non-crystalline Hf0.42La0.34Nb0.16Ba0.08O1.83
functional: ML-r²SCAN with HSE06's shift
remark: a learned potential made the glass; this method failed a lab check
predicted Tauc band gap: 4.75 eV

amorphous Ta45Mg35B20 oxide
functional: ML-r²SCAN with HSE06's shift
remark: a learned potential made the glass; this method failed a lab check
predicted Tauc band gap: 4.99 eV

non-crystalline HfLuOxNy (Hf:Lu = 82:18, O:N = 75:25)
functional: ML-r²SCAN with HSE06's shift
remark: a learned potential made the glass; this method failed a lab check
predicted Tauc band gap: 3.79 eV

non-crystalline Ge0.22Sb0.49Te0.29
functional: ML-r²SCAN with HSE06's shift
remark: a learned potential made the glass; this method failed a lab check
predicted Tauc band gap: 0.27 eV

a-Ga0.52Sn0.15As0.33
functional: ML-r²SCAN with HSE06's shift
remark: a learned potential made the glass; this method failed a lab check
predicted Tauc band gap: 0.62 eV

amorphous Sc86W14 oxynitride with 46% N
functional: ML-r²SCAN with HSE06's shift
remark: a learned potential made the glass; this method failed a lab check
predicted Tauc band gap: 3.22 eV

non-crystalline Ge0.44Sb0.08Se0.23S0.25
functional: ML-r²SCAN with HSE06's shift
remark: a learned potential made the glass; this method failed a lab check
predicted Tauc band gap: 0.81 eV

non-crystalline Ta0.68Y0.21Si0.11O2.235
functional: ML-r²SCAN with HSE06's shift
remark: a learned potential made the glass; this method failed a lab check
predicted Tauc band gap: 4.84 eV

amorphous Ge36In9Se55
functional: ML-r²SCAN with HSE06's shift
remark: a learned potential made the glass; this method failed a lab check
predicted Tauc band gap: 1.01 eV

non-crystalline InSiOxNy (In:Si = 95:5, O:N = 50:50)
functional: ML-r²SCAN with HSE06's shift
remark: a learned potential made the glass; this method failed a lab check
predicted Tauc band gap: 1.59 eV

non-crystalline ZrYSiOxNy (Zr:Y:Si = 68:24:8, O:N = 88:12)
functional: ML-r²SCAN with HSE06's shift
remark: a learned potential made the glass; this method failed a lab check
predicted Tauc band gap: 4.04 eV

non-crystalline Si0.36As0.3Sb0.06Se0.28
functional: ML-r²SCAN with HSE06's shift
remark: a learned potential made the glass; this method failed a lab check
predicted Tauc band gap: 1.35 eV

non-crystalline SiCaOxNy (Si:Ca = 89:11, O:N = 50:50)
functional: ML-r²SCAN with HSE06's shift
remark: a learned potential made the glass; this method failed a lab check
predicted Tauc band gap: 5.11 eV

non-crystalline Fe0.07As0.19Te0.28Se0.46
functional: ML-r²SCAN with HSE06's shift
remark: a learned potential made the glass; this method failed a lab check
predicted Tauc band gap: 1.02 eV

non-crystalline TaOxNy (O:N = 87:13)
functional: ML-r²SCAN with HSE06's shift
remark: a learned potential made the glass; this method failed a lab check
predicted Tauc band gap: 3.92 eV

amorphous Hf46Al31Ta23 oxide
functional: ML-r²SCAN with HSE06's shift
remark: a learned potential made the glass; this method failed a lab check
predicted Tauc band gap: 5.01 eV

non-crystalline Hf0.42Ti0.34Zr0.24O2
functional: ML-r²SCAN with HSE06's shift
remark: a learned potential made the glass; this method failed a lab check
predicted Tauc band gap: 4.31 eV

amorphous Si86Ge14 oxide
functional: ML-r²SCAN with HSE06's shift
remark: a learned potential made the glass; this method failed a lab check
predicted Tauc band gap: 6.40 eV

amorphous N64Si22B14 oxynitride with 5% N
functional: ML-r²SCAN with HSE06's shift
remark: a learned potential made the glass; this method failed a lab check
predicted Tauc band gap: 4.52 eV

non-crystalline SiCaOxNy (Si:Ca = 76:24, O:N = 54:46)
functional: ML-r²SCAN with HSE06's shift
remark: a learned potential made the glass; this method failed a lab check
predicted Tauc band gap: 5.18 eV

non-crystalline B0.82Zn0.18O1.41
functional: ML-r²SCAN with HSE06's shift
remark: a learned potential made the glass; this method failed a lab check
predicted Tauc band gap: 6.06 eV

non-crystalline Al0.31Si0.26Ta0.22Hf0.21O1.955
functional: ML-r²SCAN with HSE06's shift
remark: a learned potential made the glass; this method failed a lab check
predicted Tauc band gap: 5.16 eV

non-crystalline Sn0.28Ga0.2S0.52
functional: ML-r²SCAN with HSE06's shift
remark: a learned potential made the glass; this method failed a lab check
predicted Tauc band gap: 1.24 eV

non-crystalline Nb0.73W0.14Al0.13O2.44
functional: ML-r²SCAN with HSE06's shift
remark: a learned potential made the glass; this method failed a lab check
predicted Tauc band gap: 4.12 eV

non-crystalline AlHfOxNy (Al:Hf = 58:42, O:N = 88:12)
functional: ML-r²SCAN with HSE06's shift
remark: a learned potential made the glass; this method failed a lab check
predicted Tauc band gap: 4.71 eV

non-crystalline B0.66Ge0.31Si0.03O1.67
functional: ML-r²SCAN with HSE06's shift
remark: a learned potential made the glass; this method failed a lab check
predicted Tauc band gap: 6.19 eV

non-crystalline Hf0.79Ta0.11Y0.1O2.005
functional: ML-r²SCAN with HSE06's shift
remark: a learned potential made the glass; this method failed a lab check
predicted Tauc band gap: 5.14 eV

non-crystalline Sn0.65Al0.29In0.06O1.825
functional: ML-r²SCAN with HSE06's shift
remark: a learned potential made the glass; this method failed a lab check
predicted Tauc band gap: 2.67 eV

non-crystalline P0.38Te0.62
functional: ML-r²SCAN with HSE06's shift
remark: a learned potential made the glass; this method failed a lab check
predicted Tauc band gap: 0.58 eV

non-crystalline Ge0.21Sb0.05Te0.27Se0.47
functional: ML-r²SCAN with HSE06's shift
remark: a learned potential made the glass; this method failed a lab check
predicted Tauc band gap: 1.14 eV

non-crystalline Ge0.34As0.32Te0.34
functional: ML-r²SCAN with HSE06's shift
remark: a learned potential made the glass; this method failed a lab check
predicted Tauc band gap: 0.49 eV

non-crystalline Hf0.53La0.38Sc0.09O1.765
functional: ML-r²SCAN with HSE06's shift
remark: a learned potential made the glass; this method failed a lab check
predicted Tauc band gap: 5.44 eV